Estimated by a model fitted to DFT

We ran ML-HSE06 on the Ge_La-Li_i complex in hexagonal La2O3 (remark: shallow levels aren't counted) and found that its position of the 0/-2 level above the VBM is 4.24 eV.

We ran surrogate HSE06 on In at a site normally held by Cd paired with one W atom in place of a host Cd atom at nearest-neighbour distance in zinc-blende CdTe (remark: shallow levels aren't counted) and found that its +2/+1 level, VBM-referenced is 0.73 eV.

We ran ML-estimated HSE06 on a Lu atom occupying a Hf site next to an extra, interstitial Mn atom in HfZrO4 [Pc] (an ordered alloy) and found that its fixed-charge binding energy for Lu_Hf(-1) + Mn_i(+3) → Lu_Hf–Mn_i(+2) is 0.73 eV.

When Zr migration by the vacancy mechanism in ZnTe [F-43m] (zinc-blende, on Zn's site, paired with a vacancy of Zn, charge 0) is calculated with surrogate r2SCAN, the long-range migration barrier is 1.48 eV.

We ran surrogate HSE06 on an interstitial H atom as a nearest neighbour of one Ta atom in place of a host Al atom in α-Al2O3 (remark: shallow levels aren't counted) and found that its transition level above valence band (+1/0) is 5.14 eV.

We ran surrogate r2SCAN on interstitially diffusing Au carrying total charge -1 in ZrO2 (tetragonal) and found that its migration barrier is 1.32 eV.

When vacancy-mediated Hf_C (V_C partner) in the -1 charge state in SiC [P63mc] (4H) is calculated with ML-estimated HSE06, the diffusion barrier is 4.3 eV.

When a single O atom replacing N adjacent to substitutional O on the N site in wurtzite AlN is calculated with surrogate HSE06, the binding energy of the -2 complex is 0.33 eV.

When Sc at a site normally held by Ga immediately neighbouring F substituting for O in β-Ga2O3 [C2/m] is calculated with ML-predicted HSE06, the reaction energy gain for F_O(+1) + Sc_Ga(0) → F_O–Sc_Ga(+1) is 0.08 eV.

We ran ML-HSE06 on the Be_i defect adjacent to one Al atom in place of a host Si atom in beta-Si3N4 and found that its binding energy (positive if they attract) (between neutral defects) is 3.23 eV.

We ran surrogate HSE06 on the nearest-neighbour pair of F at a site normally held by O and Fe on the Hf sublattice in ferroelectric orthorhombic HfO2 (remark: shallow levels aren't counted) and found that its E(-1/-3) − E_VBM is 5.68 eV.

When the Zr_Ga-H_i pair in wurtzite GaN [P63mc] is calculated with ML-predicted HSE06 (remark: shallow levels aren't counted), the transition level above valence band (+2/0) is 2.1 eV.

When substitutional Ge on the In site adjacent to substitutional Ga on the P site in zinc-blende InP is calculated with ML-predicted HSE06, the binding energy (positive if they attract) (Fermi level at the valence band's top) is 0.01 eV.

We ran ML-predicted HSE06 on an extra, interstitial Cu atom beside Cd in place of one Y atom in bixbyite Y2O3 (remark: shallow levels aren't counted) and found that its ε(0/-2) above the valence band maximum is 4.97 eV.

When La on In's site next to Mg on In's site in InGaZnO4 [P2/m] (an ordered alloy) is calculated with ML-HSE06, the binding energy of the pair in charge state -1 is 0.09 eV.

We ran surrogate r2SCAN on substitutional Pt on the Ir sublattice diffusing with a Ir vacancy in Ir [Fm-3m] (fcc) and found that its kinetic barrier to long-range diffusion is 2.57 eV.

We ran ML-HSE06 on a complex of F at an O site and substitutional Te on the O sublattice in rock-salt MgO (remark: shallow levels aren't counted) and found that its +4/+3 charge-state transition energy above the VBM is 0.11 eV.

When lanthanum at a zinc site paired with a hydrogen interstitial in wurtzite ZnO is calculated with surrogate HSE06 (remark: shallow levels aren't counted), the ε(+2/0) above the valence band maximum is 2.45 eV.

When interstitially diffusing Sb in charge state +1 in Ge [Fd-3m] (diamond-cubic) is calculated with ML-r2SCAN, the kinetic barrier to long-range diffusion is 0.9 eV.

We ran ML-estimated HSE06 on the V_O defect directly beside H at an interstitial site in orthorhombic Si2N2O (remark: shallow levels aren't counted) and found that its 0/-1 charge-state transition energy above the VBM is 4.08 eV.

We ran surrogate HSE06 on a nearest-neighbor pair of a vacant B site and Ni on the B site in h-BN [P63/mmc] (remark: shallow levels aren't counted) and found that its -2/-3 charge-state transition energy above the VBM is 4.62 eV.

When Ag substituting for Si and Al at a site normally held by Si on neighbouring sites in diamond cubic Si [Fd-3m] is calculated with ML-predicted HSE06 (remark: shallow levels aren't counted), the transition level above valence band (0/-1) is 0.62 eV.

We ran surrogate HSE06 on a complex of the Na interstitial and a single Cu interstitial at nearest-neighbour separation in α-quartz SiO2 (remark: shallow levels aren't counted) and found that its transition level above valence band (+3/+2) is 0.91 eV.

We ran ML-HSE06 on an extra K atom between lattice sites and Ge at a site normally held by C on neighbouring sites in cubic diamond (C) and found that its pair binding energy (Ge_C(0) + K_i(+1) → Ge_C–K_i(+1)) is -0.18 eV.